Surrogate-model predictions for possibly hypothetical materials (not calculations).

Q: What does ML-r2SCAN give for gadolinium niobate (P42nm)?
A: The clamped-ion permittivity ε_∞ computed with the r2SCAN functional is 4.77.

Task: estimate the ML-r2SCAN with HSE06 band edges result for a Se substitutional on F (Se_F) in AuOF (R-3) (remark: further charges may be stable).
Answer: (-/0) acceptor level above the valence band 2.84 eV